Estimated by a model fitted to DFT

With ML-hybrid DFT (HSE06), we obtain for a pair made of Ta substituting for Zr and W substituting for Zr in monoclinic ZrO2 (space group P2_1/c) a binding energy (positive if they attract) (Ta_Zr(+1) + W_Zr(+2) → Ta_Zr–W_Zr(+3)) of -0.18 eV.